Approximate values: calculated results with some random noise added.

The barrier height for electrons going from In0.0625Al0.9375As0.3125Sb0.6875 to Al0.9375Ga0.0625Sb for an In0.0625Al0.9375As0.3125Sb0.6875/Ga0.0625Al0.9375Sb heterostructure, strained to GaSb (001), according to approximate HSE06 + SOC, is about -0.06 eV.
Question: For Zr on Si's site next to Zr on Si's site in alpha-quartz SiO2 (P3221), what is the E_bind for (Zr_Si-Zr_Si)^0 from Zr_Si^0 + Zr_Si^0 (positive if bound) in approximate r2SCAN meta-GGA? Answer: about -0.4 eV.
Method: approximate HSE06 hybrid DFT; property: E_bind for neutral pair from neutral constituents (positive if bound); structure: an In–N defect pair (In_Ga–N_As) in zinc-blende gallium arsenide (#216); value: 0.3 eV.
With exchange and correlation described by approximate HSE06 hybrid DFT, the E_bind for E_F at the VBM (positive if bound) for a P–vacancy defect pair (P_Si–Vac_Zr) in zirconium silicate (#141) (remark: the host may rearrange around P_Si–v_Zr(+2); a lower state of P_Si–v_Zr(+2) may be missing; P_Si–v_Zr can rearrange into a lower defect; the host may rearrange around v_Zr(+1); a lower state of v_Zr(+1) may be missing) is 0.2 eV.
Going by approximate r2SCAN+rVV10 with HSE06 band edges, the barrier height for holes going from HfS2 to GaSe for GaSe/HfS2 bilayer (remark: this method failed a lab check: barrier for holes) should be about -0.82 eV.
Approximate HSE06 hybrid DFT (−4/−3) transition level above the valence band for a Ge–Mg defect pair (Ge_Al–Mg_Al) in α-aluminum oxide (remark: some electrons of Ge_Al–Mg_Al(-3) may be the host's own; some electrons of Ge_Al–Mg_Al(-4) may be the host's own): 8.26 eV.
Next is the chlorine interstitial defect at the interface formed by GaAs on the (110) face of germanium (1.46×10¹⁴ cm⁻²), where approximate HSE06 hybrid DFT puts the E_seg (from bulk Ge) at -0.4 eV.
Within the approximate r2SCAN meta-GGA approximation, the lowest total energy found for defects 3.56 Å apart minus that of the nearest pair in the +1 charge state for an As–Sn defect pair (As_C–Sn_C) in cubic diamond (carbon) (remark: As_C–Sn_C(+1) may not be converged) takes the value -2.9 eV.
At the approximate HSE06 hybrid DFT level, the E_seg (from bulk Si) for C in place of Ge or Si at the interface of Si0.5Ge0.5 on Si(001) (1.69×10¹⁴ per cm²) (remark: the alloy is an ordered stand-in) is -0.05 eV.
The approximate HSE06 hybrid DFT functional places the segregation energy from bulk Si0.5Ge0.5 for Be substituting for Ge or Si at the Si0.5Ge0.5/Si(001) heterointerface (1.69×10¹⁴ cm⁻²) (remark: the alloy is an ordered stand-in) at 0.1 eV.
Density functional theory with approximate r2SCAN meta-GGA puts the lowest total energy found for defects 4.98 Å apart minus that of the nearest pair in the +1 charge state for a C–W defect pair (C_O–W_In) in bixbyite indium(III) oxide (remark: a level of C_O–W_In may be missing) at about 2.21 eV.
The predicted lowest total energy found for defects 4.74 Å apart minus that of the nearest pair in the -2 charge state for a C–O defect pair (C_S–O_S) in 2H-tungsten disulfide (#194), using approximate r2SCAN meta-GGA, is about -0.1 eV.
The value we adopt for the approximate HSE06 hybrid DFT site energy when replacing gallium in the interior of In0.5Ga0.5P, with the main interface site taken as zero of B_Al, B_Ga or B_In at the In0.5Al0.5P/In0.5Ga0.5P(001) interface (1.55×10¹⁴ cm⁻²) is -0.03 eV.
The E_bind for (Ca_Al-Hf_Al)^+2 from Ca_Al^+1 + Hf_Al^+1 (positive if bound) that approximate PBE0 assigns to a Ca–Hf defect pair (Ca_Al–Hf_Al) in 2H-aluminum nitride is about 0.1 eV.
When Cu on Zn's site next to Sn on Zn's site in wurtzite ZnO (P63mc) is treated with approximate HSE06 hybrid DFT, the E_bind for neutral pair from neutral constituents (positive if bound) is about 1.0 eV.
The approximate HSE06 hybrid DFT value of the shift of the VBO and CBO (AlAs − GaAs) for Fe substituting for Al or Ga at the AlAs/GaAs(001) interface (1.56×10¹⁴ cm⁻²) is 0.0 eV.
For Ge on Y's site next to interstitial H in cubic Y2O3 (Ia-3), approximate HSE06 hybrid DFT gives the metastable (−1/0) acceptor level above the valence band as about 4.33 eV.
Applied to Sc migration by the vacancy mechanism in Ga2O3 (C2/m, β-phase, on Ga's site, paired with a vacancy of Ga, charge -3) (remark: r2SCAN's barrier changed by -0.47 eV from the smaller supercell to the larger, so it may not be converged in the cell's size), approximate r2SCAN meta-GGA gives the energy of the highest-lying transition state in which the impurity atom moves as 1.5 eV.
